Estimates, from a fitted model

ML-estimated θ_D [K]
Er-Al-Ag-Au compound ErAl4Ag12Au11: 191
Sr2MnZn2P2O2: 290
La-Zr-Rh compound LaZr2Rh2: 186
Ho-Au-Fe compound HoAuFe4: 309
Re-Lu compound Re7Lu3: 245
ZrIrAs: 316
molybdenum rhenium silicide Mo2.7Re2.3Si3 (I4/mcm, No. 140): 379
manganese rhodium iridium boride Mn2.66Rh4.95Ir0.05B2: 355
CuSnGeP3: 361
AgTe2: 167
SmSiAs: 345
neodymium iron copper oxide NdFe2CuO5: 425
cadmium silicide Cd2Si: 273
SrGa4Ge12: 270
HfTaMnAlZn (Im-3m, No. 229): 313
Ho-Zr-Sn compound HoZr6Sn6: 319
terbium gadolinium silicide Tb2GdSi2: 295
In-Ni-Pt compound In2Ni1.8Pt1.2: 268
CrTeS: 276
ZrAs1.344P0.056Se0.5: 354
Ca-Ga-Pd compound CaGa2Pd2: 234
V-Nb compound V0.68Nb0.32 (Im-3m, No. 229): 319
EuS0.1Au0.9Sb: 181
CrAs2Ru2: 320